Surrogate-model predictions

| Crystal | System | Functional | Remark | +1/0 thermodynamic level (from VBM) [eV] |
|---|---|---|---|---|
| 4H-SiC | interstitial chromium paired with a nitrogen interstitial | ML-predicted HSE06 | shallow levels aren't counted | 1.98 |